Output of a DFT surrogate for real and hypothetical materials (not first-principles results):

crystal, symmetry, case, method, remark, result
Al with I in solid solution (450 K), -, -, ML-r2SCAN meta-GGA, -, Gibbs free energy of grain boundary segregation -1.81 eV
BeTi5P3, Pmn21, (111) surface, ML-r2SCAN meta-GGA, -, surface energy 2.04 J m-2
Y₂MoO₆, #19, point defect V_{O}, ML-HSE06 hybrid DFT, further charges may be stable, (0/−1) level relative to the valence band maximum 3.94 eV
V₂B₃Sb₂, #139, -, ML-r2SCAN meta-GGA, -, predicted band gap 0.00 eV
"non-crystalline carbon-nitrogen-oxygen-hydrogen (30 at.% C, 32 at.% N, 10 at.% O and 28 at.% H, ρ = 2.362 g/cm³)", -, -, ML-r2SCAN meta-GGA, a learned potential made the glass, total dielectric constant (electronic + ionic) 6.34
PrYSbS, R3m, "S migration by the interstitial mechanism, path: the easiest", ML-r2SCAN+rVV10 on a learned potential's paths, -, activation energy for migration 1.06 eV
"interface of SrTi₀.₅Sn₀.₅O₃ with SrTi₀.₇₅Zr₀.₂₅O₃, strained to BaTiO₃ (001)", -, -, an ML model of a dielectric-dependent hybrid + spin-orbit coupling, this method failed a lab check, conduction band step from the first layer to the second layer -1.15 eV
Ca4ZnIn3, P4/mmm, -, ML-r2SCAN+rVV10, -, K_0 39.2 GPa